1. ZnCrTeO₆ (P2₁2₁2), neutral oxygen vacancy, under oxygen-rich conditions: ML-r2SCAN+rVV10 formation energy 2.19 eV
2. germanium telluride (Cmcm), neutral tellurium vacancy, under tellurium-rich conditions: ML-r2SCAN+rVV10 formation energy 1.68 eV
3. LaCu₂GeP (P4/nmm), neutral copper vacancy, under copper-rich conditions: ML-r2SCAN formation energy 0.47 eV
4. Ca₂MnAgW₆N₁₀ (P4/mmm), neutral nitrogen vacancy, under nitrogen-rich conditions: ML-r2SCAN formation energy 0.71 eV
5. CaCrMnNbO₆ (Pc), neutral oxygen vacancy, under oxygen-rich conditions: ML-r2SCAN formation energy 5.49 eV
6. Lu2Ir2O7 (Fd-3m), neutral O vacancy, O-rich: ML-r2SCAN formation energy 3.65 eV
7. Sr2Pd2In (Pmm2), neutral Sr vacancy, Sr-rich: ML-r2SCAN formation energy 2.36 eV
8. Y18Mg2ZnRu15 (P-3m1), neutral Y vacancy, Y-rich: ML-r2SCAN formation energy 2.83 eV
9. Na₂HgSiO₄ (Pc), neutral oxygen vacancy, under oxygen-rich conditions: ML-r2SCAN formation energy 3.26 eV
10. Ga₂SiGeC₂N₂ (C2), neutral nitrogen vacancy, under nitrogen-rich conditions: ML-r2SCAN formation energy 4.21 eV
11. Y3Ni3Sn4 (I-43d), neutral Ni vacancy, Ni-rich: ML-r2SCAN formation energy 0.73 eV
12. Hf3VN4 (R-3m), neutral N vacancy, N-rich: ML-r2SCAN formation energy 3.37 eV
13. Ba₂In₂Si₈HgS₄ (P1̄), neutral sulfur vacancy, under sulfur-rich conditions: ML-r2SCAN+rVV10 formation energy 3.32 eV
14. V₃ScAl₂N (Fd3̄m), neutral aluminum vacancy, under aluminum-rich conditions: ML-r2SCAN formation energy 2.82 eV
15. BaCa₃Ga₂Nb₂O₁₂ (Ibam), neutral oxygen vacancy, under oxygen-rich conditions: ML-r2SCAN formation energy 5.49 eV
16. YNiAl4Si2 (R-3m), neutral Y vacancy, Y-rich: ML-r2SCAN formation energy 4.35 eV